Surrogate-model predictions

crystal, space group, case, method, remark, result
c-Si, -, "extra, interstitial Si atom beside an extra, interstitial Cu atom", ML-HSE06, -, complex binding energy for total charge +2 0.35 eV
4H-SiC, P63mc, nearest-neighbor pair of substitutional Te on the Si sublattice and Be at a Si site, ML-HSE06, shallow levels aren't counted, "+1/0 level, VBM-referenced 0.3 eV"
alpha-quartz SiO2, -, Ge on Si's site next to interstitial Si, ML-predicted HSE06, -, binding energy (positive if they attract) (Ge_Si(0) + Si_i(0) → Ge_Si–Si_i(0)) 1.5 eV
tetragonal SrTiO3, -, As_O-As_O complex, surrogate HSE06, -, binding energy for As_O(+1) + As_O(+1) → As_O–As_O(+2) 1.26 eV
β-Si3N4, -, Zn(i) with charge +2, ML-r2SCAN, -, hopping barrier for long-range diffusion 0.06 eV
HfZrO4, Pc, "La on Zr's site next to Sc on Hf's site, an ordered alloy", ML-predicted HSE06, -, pair binding energy at total charge -2 -0.1 eV
monoclinic HfO2, P21/c, 1NN complex of Al at a site normally held by Hf with an extra Co atom between lattice sites, ML-HSE06, -, "binding energy, neutral complex from neutral partners 4.19 eV"
bixbyite Y2O3, -, C on O's site next to N on O's site, ML-estimated HSE06, -, stabilization energy of the pair in C_O(+1) + N_O(-1) → C_O–N_O(0) 1.82 eV
2H-WSe2, -, first-neighbour pair formed by one Ga atom in place of a host W atom and the W monovacancy, ML-estimated HSE06, -, binding energy with pair and constituents neutral 1.14 eV
B1 MgO, -, F_i interstitial paired with a Mn_i interstitial, ML-HSE06, shallow levels aren't counted, -1/-2 charge-state transition energy above the VBM 6.5 eV
cubic GaSb, -, S at a Sb site next to a Mn atom at an interstitial site, ML-HSE06, -, binding energy evaluated at the valence band's top 0.03 eV
orthorhombic Si2N2O, -, Cl substituting for O as a nearest neighbour of P at a site normally held by Si, estimated HSE06, -, charge-conserving binding energy for Cl_O(+1) + P_Si(+1) → Cl_O–P_Si(+2) -0.74 eV